Estimated by a model fitted to DFT

{"formula": "c-Si", "case": "As on Si's site next to interstitial Na", "xc": "estimated HSE06", "binding energy (positive if they attract) (between neutral defects) [eV]": 0.09}
{"formula": "α-quartz SiO2", "case": "complex of a vacancy on the Si site and a K_i interstitial", "xc": "ML-HSE06", "remark": "shallow levels aren't counted", "(0/-1) level measured from the valence band maximum [eV]": 3.03}
{"formula": "monoclinic HfO2", "case": "first-neighbour pair formed by the W_Hf substitutional defect and Ta on the Hf sublattice", "xc": "ML-estimated HSE06", "remark": "shallow levels aren't counted", "(0/-1) level measured from the valence band maximum [eV]": 4.85}
{"formula": "HfSiO4", "sg": "I41/amd", "case": "Nb on Si's site next to Zr on Si's site", "xc": "ML-estimated HSE06", "remark": "shallow levels aren't counted", "transition level above valence band (0/-1) [eV]": 5.43}
{"formula": "wurtzite GaN", "case": "P_Ga-Be_i complex", "xc": "ML-HSE06", "remark": "shallow levels aren't counted", "energy of the +2/0 transition above the valence band top [eV]": 2.97}
{"formula": "rhombohedral LaAlO3", "case": "+3 state of Ga in interstitial configuration", "xc": "ML-HSE06", "kinetic barrier to long-range diffusion [eV]": 0.88}
{"formula": "zinc-blende AlAs", "case": "boron on the aluminum site paired with a Cr_i interstitial", "xc": "surrogate HSE06", "remark": "shallow levels aren't counted", "ε(+1/0) above the valence band maximum [eV]": 1.36}
{"formula": "2H-AlN", "case": "Ca_Al substitution paired with substitutional gallium on the nitrogen sublattice", "xc": "ML-predicted HSE06", "binding energy (positive if they attract) (Ca_Al(-1) + Ga_N(-2) → Ca_Al–Ga_N(-3)) [eV]": -1}
{"formula": "YF3", "sg": "Pnma", "case": "B in interstitial configuration in charge state -1, orthorhombic", "xc": "ML-estimated r2SCAN", "kinetic barrier to long-range diffusion [eV]": 1.12}
{"formula": "wurtzite ZnO", "sg": "P63mc", "case": "one K atom in an interstitial position in the first coordination shell of a single Nb atom replacing Zn", "xc": "ML-estimated HSE06", "binding energy of the neutral pair [eV]": -0.38}
{"formula": "zinc-blende GaAs", "sg": "F-43m", "case": "Mo on Ga's site next to interstitial Co", "xc": "estimated HSE06", "pair binding energy (Mo_Ga(0) + Co_i(+1) → Mo_Ga–Co_i(+1)) [eV]": 0.27}
{"formula": "bixbyite In2O3", "case": "Si_In-Cr_i complex", "xc": "surrogate HSE06", "remark": "shallow levels aren't counted", "energy of the +4/+3 transition above the valence band top [eV]": 0.99}
{"formula": "HfZrO4", "sg": "Pc", "case": "Zn on Zr's site next to a vacancy of Hf, an ordered alloy", "xc": "surrogate HSE06", "energy lowering upon pairing, Zn_Zr(-2) + v_Hf(-2) → Zn_Zr–v_Hf(-4) [eV]": 0.06}
{"formula": "C", "case": "substitutional Si on the C sublattice diffusing with a C vacancy [-1], diamond-cubic", "xc": "ML-estimated HSE06", "kinetic barrier to long-range diffusion [eV]": 7.9}
{"formula": "SiGe, ordered as zinc blende (the real alloy is random)", "case": "In on Si's site next to Ni on Ge's site", "xc": "estimated HSE06", "binding energy with pair and constituents neutral [eV]": 0.84}
{"formula": "bixbyite Sc2O3", "case": "Ni(i) with charge +1", "xc": "ML-predicted r2SCAN", "migration barrier [eV]": 1.02}
{"formula": "GaP", "sg": "F-43m", "case": "Ta(Ga) diffusing via V(Ga) in charge state -1, zinc-blende", "xc": "ML-predicted HSE06", "migration barrier [eV]": 2.22}
{"formula": "InGaZnO4", "sg": "P2/m", "case": "Li_Ga substitution paired with Mg replacing a Ga atom, an ordered alloy", "xc": "surrogate HSE06", "binding energy of the 0 complex [eV]": 0.73}
{"formula": "tetragonal GeO2", "case": "complex of indium at a germanium site and a chromium interstitial", "xc": "ML-estimated HSE06", "complex binding energy for total charge +1 [eV]": 1.07}
{"formula": "C-type Y2O3", "case": "Ag-on-Y substitution in the first coordination shell of Mg occupying one Y site", "xc": "ML-HSE06", "binding energy (positive if they attract) (Ag_Y(0) + Mg_Y(0) → Ag_Y–Mg_Y(0)) [eV]": 0.95}
{"formula": "InP", "sg": "F-43m", "case": "Mn migration by the interstitial mechanism, zinc-blende, charge +1", "xc": "ML-estimated r2SCAN", "migration enthalpy [eV]": 0.71}
{"formula": "cubic BN", "case": "complex of arsenic at a nitrogen site and substitutional carbon on the nitrogen sublattice", "xc": "ML-HSE06", "binding energy (positive if they attract) (Fermi level at the conduction band's bottom) [eV]": -0.15}
{"formula": "rutile TiO2", "case": "nearest-neighbour pair of one O atom in an interstitial position and a single P atom replacing Ti", "xc": "estimated HSE06", "remark": "shallow levels aren't counted", "transition level above valence band (+1/-1) [eV]": 1.87}
{"formula": "CoSi2", "case": "As on Si moving with a neighbouring V_Si, fluorite-type", "xc": "surrogate r2SCAN", "rate-limiting migration barrier [eV]": 1.98}